Task: estimate the ML-r2SCAN, from the Fermi surface result for the Ni-Th-Al compound Ni$_4$Th$_3$Al in #139.
Answer: mean plasma frequency 3.54 eV

Q: What does ML-r²SCAN give for Ti2Mn3Ga in P4/mmm?
A: The plasma frequency is 4.16 eV.

Q: What does ML-r²SCAN give for the Nb-Ni-Ir-Ga compound NbNiIrGa in #119?
A: The plasma frequency is 1.66 eV.

Task: estimate the ML-r²SCAN result for RhNb2O6 in P42/mnm.
Answer: plasma frequency 1.61 eV

Q: What does ML-r²SCAN give for strontium palladium phosphide (Sr$_3$Pd$_2$P$_3$) in #189?
A: The plasma frequency is 3.10 eV.

Q: What does ML-r²SCAN give for vanadium manganese boride (VMn$_2$B$_4$) in #71?
A: The plasma frequency is 4.03 eV.

Q: What does ML-r²SCAN give for the Ca-Au-Ga compound CaAu$_3$Ga$_7$ in #167?
A: The plasma frequency is 4.22 eV.

Task: estimate the ML-r²SCAN result for LaZr2ZnSiGe in Pmmm, No. 47.
Answer: plasma frequency 2.77 eV

Task: estimate the ML-r²SCAN result for the Cr-Ni-Ir compound CrNiIr$_4$ in #12.
Answer: plasma frequency 4.57 eV

Task: estimate the ML-r²SCAN result for Ag$_8$HfAs$_3$Se$_4$ in #166.
Answer: plasma frequency 2.78 eV

Q: What does ML-r²SCAN give for La$_9$VGaFeNi$_{13}$ in #166?
A: The plasma frequency is 2.08 eV.

Task: estimate the ML-r²SCAN result for cerium nickel rhodium arsenide (CeNiRhAs$_2$) in #129.
Answer: plasma energy in r2SCAN 2.65 eV

Q: What does ML-r²SCAN give for Li$_3$Ga$_3$Ag$_{11}$SnPd$_6$ in #65?
A: The plasma frequency is 5.43 eV.

Task: estimate the ML-r2SCAN+rVV10 result for Ni2Sb in P4/nmm.
Answer: plasma frequency 5.08 eV

Q: What does ML-r²SCAN give for Zn2Ga12Al5 in I-43m?
A: The plasma frequency is 6.41 eV.

Q: What does ML-r²SCAN give for Al7GaSn6 in R-3m?
A: The plasma frequency is 7.28 eV.